Rough figures, taken from calculations and perturbed at random.

Using approximate r2SCAN, we find that the 3D migration barrier for W interstitial migration in bixbyite O<sub>3</sub>Y<sub>2</sub> (+2 charge state, unpaired electrons: 2) is about 1.6 eV.
Q: What is the approximate HSE06 barrier to migration along the (0 0 1) plane for As interstitial migration in bulk 2H-Se<sub>2</sub>W (+1 charge state, unpaired electrons: 2) (remark: r2SCAN's barrier changed by -0.17 eV from the smaller supercell to the larger, so it may not be converged in the cell's size)? A: about 0.26 eV.
Estimated conduction band offset (GaP relative to Si) for the interface of GaP on Si(001) (approximate r2SCAN): 0.3 eV.
Going by approximate HSE06, the (0/+2) thermodynamic transition level above the valence band edge for a Zn–vacancy defect pair (Zn<sub>Ga</sub>–V<sub>Sb</sub>) in zinc-blende GaSb (F-43m) should be about 0.24 eV.
Within approximate r2SCAN, the 3D migration barrier for Hf interstitial migration in garnet Al<sub>5</sub>O<sub>12</sub>Y<sub>3</sub> (+4 charge state) (remark: r2SCAN's barrier changed by -0.31 eV from the smaller supercell to the larger, so it may not be converged in the cell's size; In r2SCAN a form with the displaced host atom further from the guest, or the host further rearranged, lies up to 0.2 eV below the lowest compact form) comes to about 2.48 eV.
Density functional theory with approximate HSE06 puts the (-2/-1) thermodynamic transition level below the conduction band edge for Ca on La's site next to Ca on La's site in rhombohedral LaAlO3 (R-3c) at about 5.1 eV.
Approximate r2SCAN | a F–Li defect pair (F<sub>O</sub>–Li<sub>Mg</sub>) in rock-salt MgO | binding energy for (F<sub>O</sub>–Li<sub>Mg</sub>)<sup>×</sup> formed from F<sub>O</sub><sup>•</sup> + Li<sub>Mg</sub>′ (positive means attraction) | about 0.4 eV
Going by approximate HSE06, the binding energy for neutral pair from neutral constituents (positive means attraction) for a W–vacancy defect pair (W<sub>In</sub>–V<sub>In</sub>) in bixbyite In<sub>2</sub>O<sub>3</sub> (Ia-3) should be about 5.62 eV.
